Estimates, from a fitted model

# ML-estimated band gap [electronvolts]; ML-estimated bulk modulus B [GPa]
BiOBr0.31I0.69 | 1.81 39.9
CrO4Zn [Cmcm] | 2.33 75
Al0.17AsGa0.83 | 1.63 75
Eu4Cl1.8Br4.2O | 2.81 38.0
Ca2YScO5 | 5.42 124
CsSc(CO3)2 | 5.32 47.2
Bi1.91Sb0.09Te3 | 0.17 35.0
AgK3O8Sn3 | 3.13 114
La2Ge0.8Si1.2O5Se2 | 3.11 83
In0.47Ga0.53As | 0.78 65
KGa0.1Bi0.9Se2 | 0.96 28.9
SnS1.8Te0.2 | 1.63 30.8
As4Ge3 | 0.82 46.7
Ba2LuS6Ru | 1.05 61
TaLiSe2O7 | 4.41 40.8
SrB4Sb2O12 | 4.43 95
Rb2ZrF4Br1.9Cl0.1 | 4.75 20.3
Zn0.4Hg0.6S | 1.50 63
BaAg0.1Cu1.9Se2 | 1.67 55
TiTlSe1.6O0.4 | 0.66 41.4
Ga2Si0.15Ge0.85PbSe6 | 2.01 33.6
DyZnO3 | 3.98 161
AlAs0.6Sb0.4 | 1.69 67
CdGa2O0.05S3.95 [I-42m] | 3.37 47.8
BaYZr4N7 | 2.13 159
Pb2MoSeO7 | 3.50 48.5
Ba0.8Sr0.2BrI | 5.21 25.2
Eu0.97Sr0.03O | 1.11 108
KAg2BiTe3 | 0.70 24.8
Li2Sc2SiS6 | 2.85 48.8
Bi0.46As1.54Se2.73S0.27 | 1.25 28.7
KYZnTe3 | 1.75 23.1